Machine-learning estimates, not calculations

Formula  Symmetry  Case  Method  Result
zinc-blende indium phosphide  F-43m  defect pair of a scandium dopant on an indium site and a hafnium dopant on an indium site  surrogate HSE06  association energy for (Hf_In–Sc_In)• formed from Hf_In• + Sc_In× (isolated defects minus complex) 0 eV
monoclinic gallium(III) oxide  -  defect pair of the hydrogen interstitial and an yttrium dopant on a gallium site  ML-estimated HSE06  association energy for Fermi level in the middle of the gap (isolated defects minus complex) 0.13 eV